Learned estimates of DFT results (not calculations).

According to ML-r2SCAN, Hf dissolved in Ti at 550 K has a Gibbs free energy of grain boundary segregation of -0.15 eV.
According to ML-r2SCAN, Te dissolved in Al at 550 K has a Gibbs free energy of grain boundary segregation of -1.09 eV.
At the ML-r2SCAN level, Au in Ir at 600 K shows a Gibbs free energy of grain boundary segregation of -0.70 eV.
According to ML-r2SCAN, Cl dissolved in Ag at 600 K has a Gibbs free energy of grain boundary segregation of -0.49 eV.
At the ML-r2SCAN level, Te dissolved in Ir at 900 K shows a Gibbs free energy of grain boundary segregation of -1.29 eV.
According to ML-r2SCAN, Se in Al at 550 K has a Gibbs free energy of grain boundary segregation of -0.91 eV.
At the ML-r2SCAN level, Sc dissolved in Au at 600 K shows a Gibbs free energy of grain boundary segregation of -0.16 eV.
At the ML-r2SCAN level, C dissolved in Mo at 550 K shows a Gibbs free energy of grain boundary segregation of -2.27 eV.
According to ML-r2SCAN, Au dissolved in Cu at 550 K has a Gibbs free energy of grain boundary segregation of -0.33 eV.
According to ML-r2SCAN, Na dissolved in Ta at 550 K has a Gibbs free energy of grain boundary segregation of -1.03 eV.
At the ML-r2SCAN level, Cl dissolved in Al at 500 K shows a Gibbs free energy of grain boundary segregation of -1.42 eV.
According to ML-r2SCAN, Rh dissolved in Ti at 500 K has a Gibbs free energy of grain boundary segregation of -0.51 eV.
According to ML-r2SCAN, Tc dissolved in Cu at 650 K has a Gibbs free energy of grain boundary segregation of -0.30 eV.
At the ML-r2SCAN level, K dissolved in Co at 450 K shows a Gibbs free energy of grain boundary segregation of -1.90 eV.
According to ML-r2SCAN, Br dissolved in Al at 500 K has a Gibbs free energy of grain boundary segregation of -1.64 eV.
At the ML-r2SCAN level, Cl in Al at 650 K shows a Gibbs free energy of grain boundary segregation of -1.41 eV.
At the ML-r2SCAN level, Zr dissolved in Ir at 400 K shows a Gibbs free energy of grain boundary segregation of -0.81 eV.
According to ML-r2SCAN, Os dissolved in Pt at 550 K has a Gibbs free energy of grain boundary segregation of 0.01 eV.
At the ML-r2SCAN level, As dissolved in Cu at 400 K shows a Gibbs free energy of grain boundary segregation of -0.64 eV.
According to ML-r2SCAN, Hg in Al at 400 K has a Gibbs free energy of grain boundary segregation of -0.46 eV.
At the ML-r2SCAN level, Tl in Cu at 500 K shows a Gibbs free energy of grain boundary segregation of -0.75 eV.
At the ML-r2SCAN level, Sn dissolved in Rh at 750 K shows a Gibbs free energy of grain boundary segregation of -0.53 eV.
At the ML-r2SCAN level, F dissolved in Ir at 650 K shows a Gibbs free energy of grain boundary segregation of -1.52 eV.
At the ML-r2SCAN level, N dissolved in Ir at 650 K shows a Gibbs free energy of grain boundary segregation of -1.15 eV.